Properties predicted by machine learning for possibly hypothetical materials (not first-principles results).

With ML-HSE06 with spin–orbit coupling, we obtain for a Zn$_x$Cd$_{1-x}$Se (x = 0.5625)/Zn$_{0.4375}$Cd$_{0.0625}$Mg$_{0.5}$Se heterostructure on a (001) In$_{0.3125}$Ga$_{0.6875}$As substrate (remark: this method failed a lab check) a valence band offset ΔE$_v$ (positive if lower in Zn$_{0.4375}$Cd$_{0.0625}$Mg$_{0.5}$Se) of 0.4 eV.

Calculations on an InAs$_{1-x}$P$_x$ (x = 0.0625)/Hg$_{0.125}$Zn$_{0.125}$Cd$_{0.3125}$Mg$_{0.4375}$Se heterostructure on a (001) InP substrate with ML-HSE06 with spin–orbit coupling (remark: this method failed a lab check) yield a valence band offset ΔE$_v$ (positive if lower in Hg$_{0.125}$Zn$_{0.125}$Cd$_{0.3125}$Mg$_{0.4375}$Se) of 1.1 eV.

Calculations on a ZnS$_{1-x}$Te$_x$ (x = 0.375)/Si heterostructure on a (001) ZnSe substrate with ML-HSE06 with spin–orbit coupling (remark: this method failed a lab check) yield a valence band offset ΔE$_v$ (positive if lower in Si) of -0.4 eV.

With ML-HSE06 with spin–orbit coupling, we obtain for GaAs/AlP0.25Sb0.75 on InP(001) (remark: this method failed a lab check) a valence band offset ΔE$_v$ (positive if lower in AlP$_{0.25}$Sb$_{0.75}$) of 0.0 eV.

With ML-HSE06 with spin–orbit coupling, we obtain for a Hg$_{0.3125}$Zn$_{0.6875}$S$_{0.375}$Te$_{0.625}$/Al$_{0.125}$Ga$_{0.875}$As$_{0.9375}$Sb$_{0.0625}$ heterostructure on a (001) InP substrate (remark: this method failed a lab check) a valence band offset ΔE$_v$ (positive if lower in Al$_{0.125}$Ga$_{0.875}$As$_{0.9375}$Sb$_{0.0625}$) of -0.2 eV.

Calculations on a GaAs$_{1-x}$Sb$_x$ (x = 0.3125)/In$_x$Al$_{1-x}$As (x = 0.125) heterostructure on a (110) GaAs substrate with ML-HSE06 with spin–orbit coupling (remark: this method failed a lab check) yield a valence band offset ΔE$_v$ (positive if lower in In$_{0.125}$Al$_{0.875}$As) of 0.9 eV.

With ML-HSE06 with spin–orbit coupling, we obtain for a GaP$_{1-x}$Sb$_x$ (x = 0.625)/In$_{0.4375}$Al$_{0.375}$Ga$_{0.1875}$P heterostructure on a (001) GaP$_{0.625}$Sb$_{0.375}$ substrate (remark: this method failed a lab check) a valence band offset ΔE$_v$ (positive if lower in In$_{0.4375}$Al$_{0.375}$Ga$_{0.1875}$P) of 1.2 eV.

With ML-HSE06 with spin–orbit coupling, we obtain for a Ge/Ge heterostructure on a (001) Si$_{0.75}$Ge$_{0.25}$ substrate (remark: this method failed a lab check) a valence band offset ΔE$_v$ (positive if lower in the second layer) of 0.0 eV.

Calculations on GaP0.1875Sb0.8125/Al0.25Ga0.75As0.625Sb0.375 on In0.25Ga0.75As(001) with ML-HSE06 with spin–orbit coupling (remark: this method failed a lab check) yield a valence band offset ΔE$_v$ (positive if lower in Al$_{0.25}$Ga$_{0.75}$As$_{0.625}$Sb$_{0.375}$) of 0.5 eV.

Calculations on a Si$_{1-x}$Sn$_x$ (x = 0.03125)/Ge$_{1-x}$Sn$_x$ (x = 0.03125) heterostructure on a (110) Si$_{0.65625}$Ge$_{0.34375}$ substrate with ML-HSE06 with spin–orbit coupling (remark: this method failed a lab check) yield a valence band offset ΔE$_v$ (positive if lower in Ge$_{0.96875}$Sn$_{0.03125}$) of -0.9 eV.

Calculations on an In$_x$Al$_{1-x}$Sb (x = 0.1875)/AlSb heterostructure on a (001) In$_{0.9375}$Ga$_{0.0625}$Sb substrate with ML-HSE06 with spin–orbit coupling (remark: this method failed a lab check) yield a valence band offset ΔE$_v$ (positive if lower in AlSb) of 0.0 eV.

Calculations on an In$_{0.3125}$Ga$_{0.6875}$As$_{0.0625}$Sb$_{0.9375}$/GaAs$_{1-x}$Sb$_x$ (x = 0.5625) heterostructure on a (001) InP substrate with ML-HSE06 with spin–orbit coupling (remark: this method failed a lab check) yield a valence band offset ΔE$_v$ (positive if lower in GaAs$_{0.4375}$Sb$_{0.5625}$) of 0.5 eV.

With ML-HSE06 with spin–orbit coupling, we obtain for an InAs/In$_{0.125}$Al$_{0.875}$As$_{0.5}$Sb$_{0.5}$ heterostructure on a (001) InAs substrate (remark: this method failed a lab check) a valence band offset ΔE$_v$ (positive if lower in In$_{0.125}$Al$_{0.875}$As$_{0.5}$Sb$_{0.5}$) of 0.0 eV.

Calculations on a CdTe/CdS$_{0.1875}$Se$_{0.0625}$Te$_{0.75}$ heterostructure on a (110) MgTe substrate with ML-HSE06 with spin–orbit coupling (remark: this method failed a lab check) yield a valence band offset ΔE$_v$ (positive if lower in CdS$_{0.1875}$Se$_{0.0625}$Te$_{0.75}$) of 0.2 eV.

With ML-HSE06 with spin–orbit coupling, we obtain for an Al$_x$Ga$_{1-x}$Sb (x = 0.6875)/In$_{0.5625}$Al$_{0.4375}$As$_{0.3125}$Sb$_{0.6875}$ heterostructure on a (001) InP substrate (remark: this method failed a lab check) a valence band offset ΔE$_v$ (positive if lower in In$_{0.5625}$Al$_{0.4375}$As$_{0.3125}$Sb$_{0.6875}$) of 0.0 eV.

With ML-HSE06 with spin–orbit coupling, we obtain for MgS0.8125Te0.1875/In0.6875Al0.3125As0.5625P0.4375 on ZnSe(001) (remark: this method failed a lab check) a valence band offset ΔE$_v$ (positive if lower in In$_{0.6875}$Al$_{0.3125}$As$_{0.5625}$P$_{0.4375}$) of -1.2 eV.

Calculations on a MgS/GaAs$_{0.25}$P$_{0.5}$Sb$_{0.25}$ heterostructure on a (110) InP substrate with ML-HSE06 with spin–orbit coupling (remark: this method failed a lab check) yield a valence band offset ΔE$_v$ (positive if lower in GaAs$_{0.25}$P$_{0.5}$Sb$_{0.25}$) of -2.3 eV.

Calculations on an In$_x$Al$_{1-x}$Sb (x = 0.8125)/Zn$_x$Cd$_{1-x}$Te (x = 0.375) heterostructure on a (110) CdTe substrate with ML-HSE06 with spin–orbit coupling (remark: this method failed a lab check) yield a valence band offset ΔE$_v$ (positive if lower in Zn$_{0.375}$Cd$_{0.625}$Te) of 0.6 eV.

Calculations on an In$_x$Ga$_{1-x}$As (x = 0.6875)/In$_x$Al$_{1-x}$As (x = 0.1875) heterostructure on a (110) GaAs substrate with ML-HSE06 with spin–orbit coupling (remark: this method failed a lab check) yield a valence band offset ΔE$_v$ (positive if lower in In$_{0.1875}$Al$_{0.8125}$As) of 0.6 eV.

With ML-HSE06 with spin–orbit coupling, we obtain for an In$_x$Al$_{1-x}$As (x = 0.4375)/MgS$_{1-x}$Se$_x$ (x = 0.5) heterostructure on a (110) GaAs substrate (remark: this method failed a lab check) a valence band offset ΔE$_v$ (positive if lower in MgS$_{0.5}$Se$_{0.5}$) of 2.0 eV.

With ML-HSE06 with spin–orbit coupling, we obtain for an In$_x$Al$_{1-x}$As (x = 0.1875)/InAs$_{1-x}$P$_x$ (x = 0.875) heterostructure on a (001) InP substrate (remark: this method failed a lab check) a valence band offset ΔE$_v$ (positive if lower in InAs$_{0.125}$P$_{0.875}$) of 0.0 eV.

With ML-HSE06 with spin–orbit coupling, we obtain for an AlAs$_{1-x}$Sb$_x$ (x = 0.75)/In$_x$Al$_{1-x}$As (x = 0.125) heterostructure on a (001) InP substrate (remark: this method failed a lab check) a valence band offset ΔE$_v$ (positive if lower in In$_{0.125}$Al$_{0.875}$As) of 0.6 eV.

Calculations on an In$_{0.125}$Al$_{0.3125}$Ga$_{0.5625}$As$_{0.375}$P$_{0.625}$/In$_{0.3125}$Ga$_{0.6875}$As$_{0.5625}$P$_{0.4375}$ heterostructure on a (001) GaAs substrate with ML-HSE06 with spin–orbit coupling (remark: this method failed a lab check) yield a valence band offset ΔE$_v$ (positive if lower in In$_{0.3125}$Ga$_{0.6875}$As$_{0.5625}$P$_{0.4375}$) of -0.3 eV.

With ML-HSE06 with spin–orbit coupling, we obtain for a Si$_{1-x}$Ge$_x$ (x = 0.46875)/Si$_{1-x}$Ge$_x$ (x = 0.1875) heterostructure on a (001) Si$_{0.75}$Ge$_{0.25}$ substrate (remark: this method failed a lab check) a valence band offset ΔE$_v$ (positive if lower in Si$_{0.8125}$Ge$_{0.1875}$) of 0.3 eV.

With ML-HSE06 with spin–orbit coupling, we obtain for a CdSe/CdS$_{0.25}$Se$_{0.6875}$Te$_{0.0625}$ heterostructure on a (001) ZnTe substrate (remark: this method failed a lab check) a valence band offset ΔE$_v$ (positive if lower in CdS$_{0.25}$Se$_{0.6875}$Te$_{0.0625}$) of 0.0 eV.

Calculations on an InAs/Ge$_{1-x}$Sn$_x$ (x = 0.125) heterostructure on a (110) InP substrate with ML-HSE06 with spin–orbit coupling (remark: this method failed a lab check) yield a valence band offset ΔE$_v$ (positive if lower in Ge$_{0.875}$Sn$_{0.125}$) of -0.5 eV.

Calculations on a Hg$_x$Zn$_{1-x}$Se (x = 0.5)/In$_{0.8125}$Al$_{0.1875}$As$_{0.3125}$P$_{0.6875}$ heterostructure on a (001) In$_{0.482}$Al$_{0.518}$As substrate with ML-HSE06 with spin–orbit coupling (remark: this method failed a lab check) yield a valence band offset ΔE$_v$ (positive if lower in In$_{0.8125}$Al$_{0.1875}$As$_{0.3125}$P$_{0.6875}$) of -0.1 eV.

Calculations on In0.4375Ga0.5625As/GaAs0.9375Sb0.0625 on GaSb(001) with ML-HSE06 with spin–orbit coupling (remark: this method failed a lab check) yield a valence band offset ΔE$_v$ (positive if lower in GaAs$_{0.9375}$Sb$_{0.0625}$) of -0.2 eV.

Calculations on an In$_x$Al$_{1-x}$P (x = 0.8125)/AlAs$_{1-x}$Sb$_x$ (x = 0.4375) heterostructure on a (001) InP substrate with ML-HSE06 with spin–orbit coupling (remark: this method failed a lab check) yield a valence band offset ΔE$_v$ (positive if lower in AlAs$_{0.5625}$Sb$_{0.4375}$) of -0.4 eV.

Calculations on InAs/In0.4375Al0.5Ga0.0625P on GaAs(110) with ML-HSE06 with spin–orbit coupling (remark: this method failed a lab check) yield a valence band offset ΔE$_v$ (positive if lower in In$_{0.4375}$Al$_{0.5}$Ga$_{0.0625}$P) of 1.1 eV.

Calculations on Si0.59375Ge0.40625/Si0.5Ge0.4375Sn0.0625 on Ge(001) with ML-HSE06 with spin–orbit coupling (remark: this method failed a lab check) yield a valence band offset ΔE$_v$ (positive if lower in Si$_{0.5}$Ge$_{0.4375}$Sn$_{0.0625}$) of -0.1 eV.

With ML-HSE06 with spin–orbit coupling, we obtain for GaAs0.0625P0.9375/GaAs on Si0.59375Ge0.40625(001) (remark: this method failed a lab check) a valence band offset ΔE$_v$ (positive if lower in GaAs) of -0.4 eV.